Estimates, from a fitted model

# ML-estimated melting point [K]; ML-estimated formation enthalpy [eV/at.]; ML-estimated Debye temperature [K]; ML-estimated atomic volume Ω [Å³ per atom]
Fe2Sn3Te2S6, 1000 -0.44 218 23.6
Cl<sub>6</sub>K<sub>2</sub>Pb, 670 -1.51 152 28.7
Y26In9Ru8 (space group P4/mbm), 1300 -0.50 246 25.9
Dy<sub>2</sub>HgSe<sub>4</sub>, 1600 -1.56 174 27.5
Ga<sub>2</sub>Ni<sub>17</sub>, 1600 -0.14 428 11.16
Cl<sub>4</sub>Li<sub>6</sub>O<sub>2</sub>, 840 -1.97 409 14.50
K6EuNd2Cl14, 950 -2.47 201 30.6
NiSi<sub>3</sub>, 1100 -0.21 542 14.70
BrOTb, 1700 -3.27 239 20.0
OZn<sub>2</sub>, 1200 -0.97 291 14.00
In<sub>9</sub>Ni<sub>8</sub>Tm<sub>26</sub>, 1300 -0.51 208 24.3
Gd<sub>3</sub>O<sub>4</sub>, 2600 -3.76 356 15.37
Bi<sub>2</sub>O<sub>2</sub>Pd<sub>3</sub>, 1000 -0.68 164 17.15
K<sub>2</sub>MnSnTe<sub>4</sub>, 980 -0.73 146 34.1
F<sub>6</sub>Tl<sub>2</sub>Zr, 800 -3.03 166 17.27
K<sub>0.29</sub>Ba<sub>0.71</sub>O<sub>2</sub>, 1300 -1.88 292 16.56